Estimates, from a fitted model

Columns: ML-estimated refractive index n; ML-estimated incompressibility [GPa]
InOCl0.06F0.94: 1.8 134
LuOF: 1.8 147
Al4Nd3TbO12: 2.0 196
AlVO4: 2.0 120
Ca2CuP2O8: 1.6 74
CdK2I4: 1.8 11.1
BaPH2ClO3: 1.6 34.0
Pb0.552Cd0.273Sr0.1575Mg0.0175F2: 1.7 63
Ca0.35Sr0.33Ba0.3008Zn0.0192F2: 1.5 64
Ag6S2ClO8F: 1.8 59
ZnTeH2O5: 1.8 78
CdRb2I4: 1.8 10.1
Ag2CuH4Cl4O2: 1.8 24.9
W0.2Mo0.8Se1.96Te0.02: 4.2 47.6
MgSr3C2O8: 1.7 86
Ag7TaSe6: 2.9 46.3